ML estimates for known or invented materials:

HfSc5CrFeNiPd2 in R-3m was studied in ML-r2SCAN, where its enthalpy of formation equals -0.38 eV/atom. BaSc2Ge3O10 in P2_1/m was studied in ML-r²SCANh, where its enthalpy of formation equals -2.73 eV/atom. Within ML-r²SCAN+rVV10, Ba2SiSe4 in P2_1/c is found to have an enthalpy of formation of -1.70 eV/atom. Al2Se2S in R-3m was studied in ML-r²SCAN+D4, where its enthalpy of formation equals -1.01 eV/atom.